Surrogate-model predictions for known or invented materials:

[ML-r2SCAN+rVV10 with HSE06 band edges] cubic Fe(110)/cubic RuSi(110) (remark: this method failed a lab check): electron injection barrier = 0.45 eV
[ML-r2SCAN+rVV10 with HSE06 band edges] Pnma PtGe(101) on Fm-3m MgO(100) (remark: this method failed a lab check): electron injection barrier = 3.80 eV
[ML-r2SCAN+rVV10 with HSE06 band edges] hexagonal Ru(10-10)/orthorhombic K2S3(010) (remark: this method failed a lab check): electron injection barrier = 0.66 eV
[ML-r2SCAN+rVV10 with HSE06 band edges] TiSi2(021) [Cmcm]/monoclinic La2SiO5(100) (remark: this method failed a lab check): electron injection barrier = 2.33 eV
[ML-r2SCAN+rVV10 with HSE06 band edges] hexagonal C(0001)/rhombohedral Bi2Te2S(0001) (remark: this method failed a lab check): electron injection barrier = -0.52 eV
[ML-r2SCAN+rVV10 with HSE06 band edges] tetragonal RuO2(100)/rhombohedral RbErS2(0001) (remark: this method failed a lab check; 4f levels left out): electron injection barrier = 3.00 eV
[ML-r2SCAN+rVV10 with HSE06 band edges] cubic TaN(100)/tetragonal BiOF(001) (remark: this method failed a lab check): electron injection barrier = 0.06 eV
[ML-r2SCAN+rVV10 with HSE06 band edges] monoclinic TaS3(10-2)/tetragonal BaTe2(112) (remark: this method failed a lab check): electron injection barrier = 1.11 eV
[ML-r2SCAN+rVV10 with HSE06 band edges] rhombohedral HgIn(11-20)/tetragonal AlInAs2(001) [zincblende (100)] (remark: this method failed a lab check): electron injection barrier = 0.71 eV
[ML-r2SCAN+rVV10 with HSE06 band edges] trigonal TiSe2(0001)/hexagonal Ba4Ta2O9(0001) (remark: this method failed a lab check): electron injection barrier = 4.86 eV
[ML-r2SCAN+rVV10 with HSE06 band edges] Pm-3m PrMg(110) on P-3m1 SnS2(0001) (remark: this method failed a lab check; 4f levels left out): electron injection barrier = 0.50 eV
[ML-r2SCAN+rVV10 with HSE06 band edges] cubic Au(110)/cubic CaS(100) (remark: this method failed a lab check): electron injection barrier = 1.31 eV
[ML-r2SCAN+rVV10 with HSE06 band edges] P63/mmc Lu(0001) on F-43m ScPtSb(110) (remark: this method failed a lab check): electron injection barrier = 0.78 eV
[ML-r2SCAN+rVV10 with HSE06 band edges] I4/mcm Ta2Ni(110) on R-3m Bi2Te2Se(0001) (remark: this method failed a lab check): electron injection barrier = -0.54 eV
[ML-r2SCAN+rVV10 with HSE06 band edges] cubic Ca(111)/hexagonal MgTe(10-10), coincidence cell 3 (remark: this method failed a lab check): electron injection barrier = 0.73 eV
[ML-r2SCAN+rVV10 with HSE06 band edges] tetragonal TaO2(100)/orthorhombic Ag2SO4(001) (remark: this method failed a lab check): electron injection barrier = 0.61 eV